Estimated by a model fitted to DFT

Crystal, Space group, Case, Method, Result
tetragonal strontium titanate, -, pair made of a C-on-Sr substitution and H at an interstitial site, ML-hybrid DFT (HSE06), complex binding energy for neutral defects (positive means attraction) 1.42 eV
Si₂N₂O (disilicon dinitride oxide), Cmc2₁, pair made of an In-on-Si substitution and a vacancy on the Si sublattice, ML-estimated hybrid DFT (HSE06), complex binding energy for In_Si′ + V_Si′′′ → (In_Si-V_Si)′′′′ (positive means attraction) -0.94 eV
rhombohedral lanthanum aluminate, R3̄c, pair made of a W-on-La substitution and a vacancy on the La sublattice, ML-predicted hybrid DFT (HSE06), complex binding energy for W_La••• + V_La× → (W_La-V_La)••• (positive means attraction) 0.51 eV
diamond (carbon), -, pair made of substitutional Cr and substitutional Zn, surrogate hybrid DFT (HSE06), complex binding energy for Cr_C•• + Zn_C× → (Cr_C-Zn_C)•• (positive means attraction) 4.13 eV
CdTe (cadmium telluride), -, pair made of a Cl-on-Te substitution and a Mo-on-Cd substitution, ML-estimated hybrid DFT (HSE06), complex binding energy for Cl_Te• + Mo_Cd• → (Cl_Te-Mo_Cd)•• (positive means attraction) -0.13 eV
AlN (aluminum nitride), -, pair made of a Fe-on-Al substitution and an O-on-N substitution, surrogate hybrid DFT (HSE06), complex binding energy for Fe_Al′ + O_N• → (Fe_Al-O_N)× (positive means attraction) 1.2 eV
rutile GeO2, P42/mnm, Ga on Ge's site next to Hf on Ge's site, ML-estimated hybrid DFT (HSE06), "complex binding energy for n-type limit, E_F = E_c (positive means attraction) 0.04 eV"
CaF₂ (calcium fluoride), Fm3̄m, pair made of a Cd-on-Ca substitution and the F self-interstitial, estimated hybrid DFT (HSE06), complex binding energy for Cd_Ca× + Fᵢ′ → (Cd_Ca-Fᵢ)′ (positive means attraction) 0.2 eV
wurtzite GaN, P63mc, Sn on Ga's site next to interstitial Cu, surrogate hybrid DFT (HSE06), complex binding energy for Sn_Ga• + Cuᵢ′ → (Sn_Ga-Cuᵢ)× (positive means attraction) 0.83 eV
monoclinic zirconia, P2₁/c, pair made of a S-on-O substitution and the Zr self-interstitial, surrogate hybrid DFT (HSE06), complex binding energy for neutral defects (positive means attraction) 0.54 eV
monoclinic HfO2, P21/c, Be on Hf's site next to Sn on Hf's site, surrogate hybrid DFT (HSE06), complex binding energy for Be_Hf•• + Sn_Hf× → (Be_Hf-Sn_Hf)•• (positive means attraction) 0.38 eV
α-quartz silica, -, pair made of Be at an interstitial site and the O self-interstitial, surrogate hybrid DFT (HSE06), complex binding energy for E_F = E_v + E_g/2 (positive means attraction) 3.67 eV
zinc-blende SiGe, F4̄3m, "pair made of an Al-on-Si substitution and the Si self-interstitial, alloy with ordered site occupancy", surrogate hybrid DFT (HSE06), complex binding energy for neutral defects (positive means attraction) 1.16 eV
alpha-alumina, -, pair made of a Ba-on-Al substitution and a vacancy on the O sublattice, surrogate hybrid DFT (HSE06), "complex binding energy for n-type limit, E_F = E_c (positive means attraction) 1.3 eV"
ZnO (zinc oxide), -, pair made of a Ga-on-Zn substitution and Mn at an interstitial site, ML-estimated hybrid DFT (HSE06), complex binding energy for Ga_Zn• + Mnᵢ•• → (Ga_Zn-Mnᵢ)••• (positive means attraction) -1.04 eV
bixbyite indium oxide, Ia3̄, pair made of a Ca-on-In substitution and Ni at an interstitial site, estimated hybrid DFT (HSE06), complex binding energy for Ca_In′ + Niᵢ•• → (Ca_In-Niᵢ)• (positive means attraction) 1.25 eV
Ge (germanium), -, pair made of substitutional Si and Co at an interstitial site, ML-predicted hybrid DFT (HSE06), complex binding energy for Si_Ge× + Coᵢ• → (Si_Ge-Coᵢ)• (positive means attraction) 0.04 eV
2H-MoS2, P63/mmc, Ga on S's site next to P on Mo's site, surrogate hybrid DFT (HSE06), complex binding energy for E_F = E_v + E_g/2 (positive means attraction) 0.94 eV
h-BN, P63/mmc, Ca on B's site next to interstitial Cu, ML-hybrid DFT (HSE06), complex binding energy for Ca_B′ + Cuᵢ′ → (Ca_B-Cuᵢ)′′ (positive means attraction) 0.39 eV
rutile titanium dioxide, -, pair made of a Ca-on-Ti substitution and an Y-on-Ti substitution, estimated hybrid DFT (HSE06), complex binding energy for neutral defects (positive means attraction) 0.34 eV
4H-silicon carbide, -, pair made of a Pt-on-C substitution and a Te-on-C substitution, estimated hybrid DFT (HSE06), complex binding energy for Pt_C′ + Te_C× → (Pt_C-Te_C)′ (positive means attraction) 0.93 eV
HfZrO₄ (HZO), Pc, "pair made of a Fe-on-Hf substitution and a Ti-on-Zr substitution, alloy with ordered site occupancy", ML-hybrid DFT (HSE06), complex binding energy for neutral defects (positive means attraction) 0.17 eV
GaAs (gallium arsenide), -, pair made of a Cl-on-As substitution and a vacancy on the As sublattice, ML-hybrid DFT (HSE06), complex binding energy for Cl_As× + V_As′ → (Cl_As-V_As)′ (positive means attraction) 0.75 eV
diamond cubic Si, Fd-3m, P on Si's site next to interstitial Li, ML-estimated hybrid DFT (HSE06), complex binding energy for neutral defects (positive means attraction) -0.01 eV